All values below are estimates from a machine-learned model of what the named method would give, not calculations or measurements. Some random noise has been added.

Result for the product of an interstitial Na atom falling into the Zr monovacancy in zircon, ZrSiO4, ML-estimated HSE06 level, binding energy (separated minus paired, all defects neutral): 7.50 eV.
Property: pairing energy (isolated neutral defects minus neutral pair, positive if bound); system: one Sb atom in place of a host Zn atom in the first coordination shell of Ti substituting for Zn in ZnO (P63mc); ML-estimated HSE06 value: about 0.8 eV.
The neutral-pair binding energy (positive when the pair is more stable than its separate neutral parts) that ML-estimated HSE06 assigns to substitutional C on the O site adjacent to the Zr interstitial in Hf0.5Zr0.5O2 in hafnia's polar orthorhombic form, with Hf and Zr in alternate (001) planes is about 5.2 eV.
In ML-estimated HSE06, the neutral binding energy (referenced to the two isolated neutral defects, positive if pairing is favoured) associated with orthorhombic Si2N2O containing P substituting for O and the H-on-O substitution as nearest neighbours is 0.8 eV.
If ML-estimated HSE06 is used for the first-neighbour pair formed by the Zn interstitial and Cd substituting for Al in rhombohedral LaAlO3, the resulting defect binding energy (pair and separate parts all uncharged, positive means bound) is 4.66 eV.
The ML-estimated HSE06 number for the neutral-pair binding energy (positive when the pair is more stable than its separate neutral parts) of the V_O defect and Au at an interstitial site on neighbouring sites in GeO2 (P42/mnm) is about 5.30 eV.
In the ML-estimated HSE06 description of substitutional Ru on the Zn site directly beside Cr at an interstitial site in ZnSe, the neutral-pair binding energy (positive when the pair is more stable than its separate neutral parts) is 2.4 eV.
For the defect binding energy (pair and separate parts all uncharged, positive means bound) for a pair of adjacent defects in GaSb comprising the O-on-Sb substitution and C on the Ga sublattice, the ML-estimated HSE06 value is 1.0 eV.
According to ML-estimated HSE06, the pair binding strength (energy by which the neutral pair lies below its separate neutral constituents) for a single Ga atom replacing Mo directly beside Se occupying one S site in monolayer MoS2 equals 0.2 eV.
Estimated neutral complex binding energy for a complex of the Sc_i defect and Cl at a site normally held by O at nearest-neighbour separation in litharge-type SnO (ML-estimated HSE06): about 0.0 eV.
ML-estimated HSE06 puts the defect-defect binding energy for a single Au atom replacing Zn and Se substituting for O on neighbouring sites in ZnO (remark: all defects neutral) at about 1.4 eV.
If ML-estimated HSE06 is used for a single Co atom replacing B in the first coordination shell of interstitial W in cubic BN, the resulting pair binding strength (energy by which the neutral pair lies below its separate neutral constituents) is 2.8 eV.
[ML-estimated HSE06] The binding energy (energy released when two neutral defects form a neutral pair) for the first-neighbour pair formed by a single Cu atom replacing Ga and a vacancy on the O sublattice in Ga2O3 (C2/m) is 3.6 eV.
